ML-r2SCAN with HSE06 band edges predicts that an indium vacancy in In$_{7}$GaSe$_{8}$ (R3m) (at the defect's most favorable μ limit) (remark: further charges may be stable) has a defect formation enthalpy with the Fermi energy at midgap of 1.80 eV.